Surrogate-model predictions

When a complex of a zirconium atom occupying a hafnium site and a hydrogen interstitial in polar orthorhombic HfO2 (Pca21) is calculated with ML-HSE06, the pair binding energy at total charge -1 is 0.11 eV.

When vacancy-mediated tantalum diffusion in SiC (F-43m) (3C, on Si's site, paired with a vacancy of Si, charge 0) is calculated with ML-predicted r2SCAN, the kinetic barrier to long-range diffusion is 4.38 eV.